{"formula": "ZrPt3 on InGaP2(110)", "xc": "ML-r2SCAN meta-GGA", "interfacial energy per unit area (γ_int) [J/m^2]": 0.76}
{"formula": "Au3Cu on 4H-SiC(000-1)", "xc": "ML-r2SCAN meta-GGA", "interfacial energy per unit area (γ_int) [J/m^2]": 1.38}
{"formula": "Ti2AlC on InAlP2(110)", "xc": "ML-r2SCAN meta-GGA", "interfacial energy per unit area (γ_int) [J/m^2]": -0.04}
{"formula": "Sc3Si5/ZnO (0001) interface", "xc": "ML-r2SCAN meta-GGA", "interfacial energy per unit area (γ_int) [J/m^2]": -4.64}
{"formula": "MoNi3/6H-SiC (000-1) interface", "xc": "ML-r2SCAN meta-GGA", "interfacial energy per unit area (γ_int) [J/m^2]": 1.40}
{"formula": "Sc3RuC4 on InAlP2(001)", "xc": "ML-r2SCAN meta-GGA", "interfacial energy per unit area (γ_int) [J/m^2]": -0.47}
{"formula": "Ti5Si3/CdS (0001) interface", "xc": "ML-r2SCAN meta-GGA", "interfacial energy per unit area (γ_int) [J/m^2]": -0.41}
{"formula": "GdSi/diamond (110) interface", "xc": "ML-r2SCAN meta-GGA", "interfacial energy per unit area (γ_int) [J/m^2]": 3.79}